Estimated by a model fitted to DFT

{"formula": "P4/mmm FePt(001) on Fm-3m Cs2TeCl6(100)", "xc": "estimated r2SCAN+rVV10", "remark": "this method failed a lab check: work of separation", "work of separation [J/m²]": 0.4}
{"formula": "Pm(0001) with a NiSi(111) overlayer", "xc": "estimated r2SCAN+rVV10", "work of separation [J/m²]": 3.4}
{"formula": "NaMgF3(001) with a TiRu(100) overlayer", "xc": "estimated r2SCAN+rVV10", "remark": "this method failed a lab check: work of separation", "work of separation [J/m²]": 1.2}
{"formula": "TiAlN2(001) [rock salt (100)] with a ZrB2(11-20) overlayer", "xc": "estimated r2SCAN+rVV10", "work of separation [J/m²]": 3.2}
{"formula": "Ge3N4(10-10) with a Ta(100) overlayer", "xc": "estimated r2SCAN+rVV10", "remark": "this method failed a lab check: work of separation", "work of separation [J/m²]": 4.4}
{"formula": "Os(0001) coating on IrSi(011)", "xc": "estimated r2SCAN+rVV10", "remark": "this method has passed no lab check, and failed one on pairs that react", "work of separation [J/m²]": 4.1}
{"formula": "P63/mmc V2GaC(10-10) on I41/amd Sn(100)", "xc": "estimated r2SCAN+rVV10", "work of separation [J/m²]": 1.5}
{"formula": "Ru7B3(0001) with a CuAu(101) overlayer", "xc": "estimated r2SCAN+rVV10", "work of separation [J/m²]": 3.5}
{"formula": "Mg2Ge(110) with a TaSb2(20-1) overlayer", "xc": "estimated r2SCAN+rVV10", "remark": "this method failed a lab check: work of separation", "work of separation [J/m²]": 1.2}
{"formula": "P63/mmc Hf(10-10) on Pm-3m YPt3(100)", "xc": "estimated r2SCAN+rVV10", "work of separation [J/m²]": 5.5}
{"formula": "P63mc InN(0001)B on P-3m1 La2O3(0001)", "xc": "estimated r2SCAN+rVV10", "work of separation [J/m²]": 2.1}
{"formula": "Hf2Si(101) with a ZrPtGe(001) overlayer", "xc": "estimated r2SCAN+rVV10", "work of separation [J/m²]": 4}
{"formula": "hexagonal CdSe(10-10) with a Nb3B4(101) overlayer", "xc": "estimated r2SCAN+rVV10", "remark": "this method failed a lab check: work of separation", "work of separation [J/m²]": 1.8}
{"formula": "Hf(0001) with a RhSi(100) overlayer", "xc": "estimated r2SCAN+rVV10", "work of separation [J/m²]": 4.1}
{"formula": "AgCoO2(0001) with a BaNb7O9(001) overlayer", "xc": "estimated r2SCAN+rVV10", "remark": "this method failed a lab check: work of separation", "work of separation [J/m²]": 1}
{"formula": "TbN(100) with a Bi2Al4O9(001) overlayer", "xc": "estimated r2SCAN+rVV10", "work of separation [J/m²]": 1}
{"formula": "Mg3Sb2(0001) with a ScSi(010) overlayer", "xc": "estimated r2SCAN+rVV10", "remark": "this method failed a lab check: work of separation", "work of separation [J/m²]": 1.5}
{"formula": "Ta2C(0001) with a Ta2GaC(0001) overlayer", "xc": "estimated r2SCAN+rVV10", "work of separation [J/m²]": 6.7}
{"formula": "Pt3Si(10-1) with a Zr5Si3(10-11) overlayer", "xc": "estimated r2SCAN+rVV10", "work of separation [J/m²]": 4.3}
{"formula": "Ni3S2(10-11) with a PdHg(101) overlayer", "xc": "estimated r2SCAN+rVV10", "work of separation [J/m²]": 1.4}
{"formula": "GaP(111)B with a HfTe2(0001) overlayer", "xc": "estimated r2SCAN+rVV10", "remark": "this method failed a lab check: work of separation", "work of separation [J/m²]": 0.5}
{"formula": "Cd(0001) on SiC(10−10) (4H structure)", "xc": "estimated r2SCAN+rVV10", "remark": "this method failed its lab check", "work of separation [J/m²]": 1.8}
{"formula": "P63/mmc NiSb(10-10) on I41/amd MoB(001)", "xc": "estimated r2SCAN+rVV10", "work of separation [J/m²]": 1.6}
{"formula": "ZnGeP2(100) with a NaCl(100) overlayer", "xc": "estimated r2SCAN+rVV10", "work of separation [J/m²]": 0.2}